Properties predicted by machine learning for real and hypothetical materials (not calculations).

BAs(111)A on CeO₂(110) by ML-r2SCAN+rVV10 (remark: this method failed a lab check) => work of separation 2.10 J/m²
SnSe(100) [Pnma] on BaO(100) by ML-r2SCAN+rVV10 (remark: this method failed a lab check) => work of separation 0.60 J/m²